At the ML-r²SCAN+rVV10 and PBEsol+U level, AgMnAlTe$_3$ [Cm, monoclinic] shows an effective g$_{33}$ along the optimum direction of 32 mV m/N.

According to ML-DFT-r2SCAN, MgBe5Si2Ag4Se12 [Pmn21] has an effective g$_{33}$ along the optimum direction of 30 mV m/N.

According to ML-DFT-r2SCAN, Ra$_2$IrO$_5$ [I4mm, tetragonal] has an effective g$_{33}$ along the optimum direction of 70 mV m/N.

At the ML-r²SCAN+rVV10 and r²SCAN level, AgCdInSe$_3$ [Cm, monoclinic] shows an effective g$_{33}$ along the optimum direction of 80 mV m/N.

At the ML-DFT-r2SCAN level, Hf$_2$FePtSn$_2$ [I$\bar{4}$2d, tetragonal] shows an effective g$_{33}$ along the optimum direction of 19 mV m/N.

According to ML-r²SCAN+U and HSE06, Cs$_3$NbBr$_4$ [Fmm2, orthorhombic] has an effective g$_{33}$ along the optimum direction of 157 mV m/N.

According to ML-DFT-r2SCAN, Ag$_4$HgSi$_2$S$_7$ [Cc, monoclinic] has an effective g$_{33}$ along the optimum direction of 147 mV m/N.

According to ML-DFT-r2SCAN, Ag$_2$CdIn$_2$S$_5$ [Cm, monoclinic] has an effective g$_{33}$ along the optimum direction of 101 mV m/N.

According to ML-DFT-r2SCAN, Nb$_2$FeNiSn$_2$ [I$\bar{4}$2d, tetragonal] has an effective g$_{33}$ along the optimum direction of 36 mV m/N.

At the ML-r²SCAN+rVV10 and r²SCAN level, Al$_2$Ga$_3$SiSb$_4$As [R3c, rhombohedral] shows an effective g$_{33}$ along the optimum direction of 17 mV m/N.

At the ML-r²SCAN+rVV10 and r²SCAN level, GaAlSb2 [I-42d] shows an effective g$_{33}$ along the optimum direction of 16 mV m/N.

According to ML-DFT-r2SCAN, AgBSe$_2$ [P2$_1$, monoclinic] has an effective g$_{33}$ along the optimum direction of 173 mV m/N.

At the ML-r²SCAN and HSE06 level, Sm$_3$Y$_3$BeCr$_7$S$_{19}$ [P6$_3$, hexagonal] shows an effective g$_{33}$ along the optimum direction of 42 mV m/N.

According to ML-r²SCAN and HSE06, Bi$_6$PdSi$_2$S$_{14}$ [P3, trigonal] has an effective g$_{33}$ along the optimum direction of 134 mV m/N.

According to ML-DFT-r2SCAN, SrBiGaB2O7 [Cmm2] has an effective g$_{33}$ along the optimum direction of 24 mV m/N.

According to ML-DFT-r2SCAN, CdGeAsP [I2$_1$2$_1$2$_1$, orthorhombic] has an effective g$_{33}$ along the optimum direction of 5 mV m/N.

At the ML-r²SCAN and HSE06 level, La5Y3O12 [P1] shows an effective g$_{33}$ along the optimum direction of 8 mV m/N.

At the ML-r²SCAN+U and HSE06 level, BeFeO(PO$_4$) [Cc, monoclinic] shows an effective g$_{33}$ along the optimum direction of 49 mV m/N.

At the ML-DFT-r2SCAN level, Li$_2$Al$_2$Se$_3$S [C2, monoclinic] shows an effective g$_{33}$ along the optimum direction of 64 mV m/N.

According to ML-DFT-r2SCAN, K$_3$Tl$_3$V$_2$O$_8$ [P6$_3$, hexagonal] has an effective g$_{33}$ along the optimum direction of 111 mV m/N.

At the ML-r²SCAN+rVV10 and r²SCAN level, SeS [C2, monoclinic] shows an effective g$_{33}$ along the optimum direction of 317 mV m/N.

According to ML-r²SCAN+U and HSE06, PbCo(SeO$_3$)$_2$ [Cmc2$_1$, orthorhombic] has an effective g$_{33}$ along the optimum direction of 148 mV m/N.

At the ML-r²SCAN and HSE06 level, Dy$_3$HgRhS$_7$ [P6$_3$, hexagonal] shows an effective g$_{33}$ along the optimum direction of 63 mV m/N.

According to ML-DFT-r2SCAN, Ta4TiAgGe2O16 [P21] has an effective g$_{33}$ along the optimum direction of 15 mV m/N.